Values estimated by a neural network for possibly hypothetical materials (not calculations).

Formula, Symmetry, Theory, Interband ε2 at 2 eV
BiPt10Y, P4/mnc, ML-r²SCAN, 27.5
ordered Sn1.5Ge1.5Sb4, R-3m, ML-r2SCAN+rVV10, 24.6
InYLa6, P4/mmm, ML-r²SCAN, 20.9
CaNi5Ir2, I4/mmm, ML-r²SCAN, 23.4
Au8ZnSi2, C2/m, ML-r²SCAN, 19.9
Rh2IrCa, Cmcm, ML-r²SCAN, 25.4
ordered ScRh2Ge1.5Si0.5, P-4m2, ML-r²SCAN, 16.5
Pt3MnY, P4/mmm, ML-r²SCAN, 24.2
ordered Al0.5In0.5IrPt, P21/m, ML-r²SCAN, 23.8
AlMn2Y2, Cmce, ML-r²SCAN, 15.7
Ni4Ti3Ge2Si2, Immm, ML-r²SCAN, 22.8
TcInBa2O6, F-43m, ML-r²SCAN, 0.386